MnGaCo6AgPt3 [P-4m2] by ML-r²SCAN => Drude plasma energy ħΩ_p 5.03 eV
Ti₉Ga₉Co₈Cu₁₆ [R3̄m] by ML-r²SCAN => Drude plasma energy ħΩ_p 2.03 eV
BaLa₃Co₂₀Cu₁₆ [P4/mmm] by ML-r²SCAN => Drude plasma energy ħΩ_p 3.22 eV
Li₂Ni₃Au₄ [Pm] by ML-r²SCAN => r2SCAN plasma frequency 3.98 eV